Rb3YTa2O8 (P-3m1, No. 164); ML-r²SCAN; hole effective mass m_h* 5.0 m_0
LaGeSbO6 (Pna21); ML-r²SCAN; hole effective mass m_h* 5.3 m_0
PO(SO4) (P-1); ML-r²SCAN; hole effective mass m_h* 3.12 m_0
In4GaCo3F24 (R-3); ML-r²SCAN+rVV10; hole effective mass m_h* 18.9 m_0
C3H2S4 (P41212); ML-r²SCAN+rVV10; hole effective mass m_h* 4.5 m_0
Li10Dy3Ag5Te6S6 (Cm); ML-r²SCAN; hole effective mass m_h* 0.56 m_0
B6H8F5ZrS (P-1, No. 2); ML-r²SCAN+rVV10; hole effective mass m_h* 5.5 m_0
Li3Ce2AgSe6 (C2/m, No. 12); ML-r²SCAN; hole effective mass m_h* 1.61 m_0
K2MnAsO3F4 (P2_1, No. 4); ML-r²SCAN+U; hole effective mass m_h* 11.1 m_0
Sr3CaBr8 (R-3m); ML-r²SCAN+rVV10; hole effective mass m_h* 1.56 m_0
Sn2H32C29 (P63mc); ML-r²SCAN+rVV10; hole effective mass m_h* 6.4 m_0
RbAlCdNi2AuSe6 (Cmme, No. 67); ML-r²SCAN+rVV10; hole effective mass m_h* 1.97 m_0
Ga3AlP4 (Pmn2_1, No. 31), carriers: holes; ML-HSE06 with spin-orbit coupling where it matters, averaged at 300 K, over all directions; avg. m_h* at the HSE06 level 0.54 m_0
NiPdPt2O6 (P-1, No. 2); ML-r²SCAN; hole effective mass m_h* 2.30 m_0
MgRh2S4 (Fd-3m, No. 227); ML-r²SCAN+rVV10; hole effective mass m_h* 2.66 m_0
TiB2MoPb6O14 (P3, No. 143); ML-r²SCAN+rVV10; hole effective mass m_h* 2.18 m_0